Machine-learning estimates for real and hypothetical materials (not simulated directly)

We ran ML-r²SCAN on hexagonal B4CN3Rb in P63/mmc and found that its distance to the next valence band is 0.112 eV.
When tetragonal F5KORb2Ti in I4mm is calculated with ML-r²SCAN, the distance to the next valence band is 0.002 eV.
When Cd3Si2Ag22Ge9Se17S19 in Cm is calculated with ML-r2SCAN+rVV10, the distance to the next valence band is 0.040 eV.
When monoclinic H5IrN9O12P3 in P21/c is calculated with ML-r2SCAN+rVV10, the distance to the next valence band is 0.000 eV.